| Formula | Space group | Case | Theory | Remark | Result |
|---|---|---|---|---|---|
| LaSc0.75In0.25O3/KTa0.25Nb0.75O3 interface, pseudomorphic on LaSc0.75In0.25O3(001) | - | - | an ML model of a dielectric-dependent hybrid + spin-orbit coupling | this method failed a lab check | VBO (LaSc0.75In0.25O3 − KTa0.25Nb0.75O3) -0.23 eV |
| Cu2ZnGeSe4(101) [I-42m] on BaSnO3(100) [Pm-3m], fit 2 | - | - | ML-r²SCAN+rVV10 | this method failed a lab check | work of interfacial separation 0.91 J m-2 |
| GaAs/In0.6875Al0.3125As0.0625P0.9375 interface, pseudomorphic on AlP(110) | - | - | ML-HSE06 + spin-orbit coupling | this method failed a lab check | CBO (In0.6875Al0.3125As0.0625P0.9375 − GaAs) -0.23 eV |
| Si(110) [Fd-3m] on Cu2CdGeSe4(001) [I-42m] | - | - | ML-r²SCAN+rVV10 with HSE06 band edges | - | VBO (Si − Cu2CdGeSe4) 0.02 eV |
| PdBi2 contact to ML WS2 | - | - | ML-r²SCAN+rVV10 | - | rigid work of separation 0.34 J m-2 |
| Sc5PdIn2 | R3m | - | ML-DFT (r2SCAN) | - | predicted electronic band gap 0.00 eV |
| amorphous Al2O3–HfO2–La2O3 (70.5 mol% Al2O3, 21.4 mol% HfO2, 8 mol% La2O3) | - | - | ML-r²SCAN with HSE06's shift | a learned potential made the glass; this method failed a lab check | predicted Tauc-plot optical bandgap 6.15 eV |
| IrO2(110) contact to ML SnSe | - | - | ML-r²SCAN+rVV10 | - | rigid work of separation 2.49 J m-2 |
| MgHgTe2 | R3m | - | ML-DFT (r2SCAN) | - | r2SCAN high-frequency relative permittivity 8.5 |
| Ti | P6/mmm | dilute Hf solute | ML-DFT (r2SCAN) | - | heat of solution ΔH_sol from the pure element 0.16 eV |
| Ga13Sr7 | P-3m1 | - | ML-DFT (r2SCAN) | - | shear modulus G 32.2 GPa |
| GaPO4(01−12) covered by Hf(0001) | - | - | ML-r²SCAN+rVV10 | this method failed a lab check | work of separation (WoS) 2.80 J m-2 |
| In4CrNi2N7(017) | Immm | - | ML-r²SCAN+rVV10 | - | work function φ 4.62 eV |
| Ba0.5Pb0.5HfO3/CaZrO3 interface, pseudomorphic on LaInO3(001) | - | - | an ML model of a dielectric-dependent hybrid + spin-orbit coupling | this method failed a lab check | VBO (Ba0.5Pb0.5HfO3 − CaZrO3) 0.76 eV |
| PbRuCl2F4 | C2/m | - | ML-hybrid DFT (HSE06) | - | predicted electronic band gap 2.10 eV |
| MgAu on InAlAs2(110) | - | - | ML-r²SCAN with HSE06 band edges | this method failed a lab check | n-type Schottky barrier 0.60 eV |
| amorphous Sb58Se29Ca13 | - | - | ML-r²SCAN+rVV10 | a learned potential made the glass | material density 5.40 g/cm3 |
| KCl(001) covered by Tl(0001) | - | - | ML-r²SCAN+rVV10 | this method failed a lab check | work of separation (WoS) 0.24 J m-2 |
| In0.1875Al0.125Ga0.6875As/In0.625Ga0.375As interface, pseudomorphic on GaAs(001) | - | - | ML-HSE06 + spin-orbit coupling | this method failed a lab check | CBO (In0.625Ga0.375As − In0.1875Al0.125Ga0.6875As) -0.41 eV |
| amorphous Ba0.6Zr0.4O1.02N0.25 in contact with GaN | - | - | ML-r²SCAN with hybrid band edges | a learned potential made the glass; this method failed a lab check | electron injection barrier 1.08 eV |
| BaS2 | C2/c | F(S) | ML-hybrid DFT (HSE06) | further charges may be stable | trap level Et − Ev (0/-) 1.06 eV |
| BaF2(110) covered by Hf(0001) | - | - | ML-r²SCAN+rVV10 with HSE06 band edges | - | n-type Schottky barrier 2.17 eV |
| TaZrAlSr3O9 | P3m1 | Sb(Sr) | ML-r²SCAN with HSE06 band edges | further charges may be stable | trap level Et − Ev (+/0) 3.49 eV |
| ScAcSi3 | I4mm | - | ML-r²SCAN, quasi-harmonic to first order | - | mean linear thermal expansion coefficient at 300 K from r2SCAN 12.4 ×10⁻⁶ K⁻¹ |